# Neural-network predictions for possibly hypothetical materials (not calculations)

With ML-r2SCAN+rVV10 with HSE06 band edges, we obtain for a Se-on-Cd antisite defect (Se_Cd) in Cd2SSe (space group Cm) (in the growth that favours it most) (remark: further charges may be stable) a defect formation energy E^f for a mid-gap Fermi level of 1.71 eV.
With ML-r2SCAN with HSE06 band edges, we obtain for the N vacancy (V_N) in potassium titanium nitride (KTi2N3) (space group Cmc2_1) (in the growth that favours it most) (remark: further charges may be stable) a defect formation energy E^f for a mid-gap Fermi level of 0.31 eV.
With ML-r2SCAN with HSE06 band edges, we obtain for a H interstitial defect (H_i) in Hf2ON2 (space group I4/mmm) (in the growth that favours it most) (remark: further charges may be stable) a defect formation energy E^f for a mid-gap Fermi level of 1.12 eV.
With an ML model of the study of a defect (r2SCAN+rVV10, against HSE06's band edges), we obtain for a Pd interstitial defect (Pd_i) in tin oxide (Sn2O3) (space group R-3) (remark: further charges may be stable) a mid-gap defect formation energy in the most favourable chemical-potential limit of 1.95 eV.
With ML-r2SCAN with HSE06 band edges, we obtain for Ag on Ta's site in TaON (space group P21/c) (in the growth that favours it most) (remark: further charges may be stable) a defect formation energy E^f for a mid-gap Fermi level of 6.21 eV.
Calculations on substitutional Ge on the C site (Ge_C) in Si4CS6 (space group F-43m) with an ML model of the study of a defect (r2SCAN+rVV10, against HSE06's band edges, with one trapped carrier's self-interaction removed) (remark: further charges may be stable) yield a mid-gap defect formation energy in the most favourable chemical-potential limit of 1.05 eV.
With ML-r2SCAN+rVV10 with HSE06 band edges, we obtain for a H interstitial defect (H_i) in MoMgTeO6 (space group P2_12_12) (in the growth that favours it most) (remark: further charges may be stable) a defect formation energy E^f for a mid-gap Fermi level of 0.36 eV.
Calculations on substitutional Co on the Al site (Co_Al) in yttrium aluminum nitride (YAl3N4) (space group Cm) with an ML model of the study of a defect (r2SCAN, against HSE06's band edges) (remark: further charges may be stable) yield a mid-gap defect formation energy in the most favourable chemical-potential limit of 1.51 eV.
Calculations on substitutional Mn on the Sc site (Mn_Sc) in scandium vanadium oxide (ScVO4) (space group I4_1/amd) (in the growth that favours it most) with ML-r2SCAN with HSE06 band edges (remark: further charges may be stable) yield a defect formation energy E^f for a mid-gap Fermi level of 0.94 eV.
With ML-r2SCAN+rVV10 with HSE06 band edges, we obtain for Se on S's site in KBaAsS4 (space group P21/m) (in the growth that favours it most) (remark: further charges may be stable) a defect formation energy E^f for a mid-gap Fermi level of 0.23 eV.
With ML-r2SCAN with HSE06 band edges, we obtain for the F self-interstitial (F_i) in RbCO2F (space group P2_1/c) (in the growth that favours it most) (remark: further charges may be stable) a defect formation energy E^f for a mid-gap Fermi level of 0.60 eV.
With ML-r2SCAN+rVV10 with HSE06 band edges, we obtain for interstitial Se in CuGaSe2 (space group Pnma) (in the growth that favours it most) (remark: further charges may be stable) a defect formation energy E^f for a mid-gap Fermi level of 2.09 eV.